Predictions of a model fitted to DFT for possibly hypothetical materials (not first-principles results):

formula	symmetry	method	remark	result
PuOs2Si2 (001) surface	I4/mmm	ML-r²SCAN+rVV10	-	surface energy γ 1.91 J/m²
PrPt2(111) [Fd-3m] on top of Al(100) [Fm-3m]	-	ML-r²SCAN+rVV10	this method failed a lab check	separation work 3.17 J/m²
ordered TiPd2In0.5Ga0.5	Pnma	ML-r2SCAN meta-GGA	-	formation energy -0.62 eV atom⁻¹
CaF2(111) [Fm-3m]/ZrO2(100) [Pca21] interface	-	ML-r²SCAN+rVV10 with HSE06 band edges	-	VBM of CaF2 relative to ZrO2 -2.28 eV
BaAl2Sn3Te12Au4	R3m	ML-r2SCAN meta-GGA	-	incompressibility 30.5 GPa
Sc3CoC4 on GaSb(001)	-	ML-r2SCAN meta-GGA	-	interface energy 0.11 J/m²
CsLi9ScNb3Te14	C2/c	ML-r²SCAN and HSE06	-	electronic contribution to the dielectric constant 6.01
Hf(0001) on GaN(10−10) (wurtzite structure)	-	ML-r²SCAN+rVV10 with HSE06 band edges	-	n-type barrier height 0.89 eV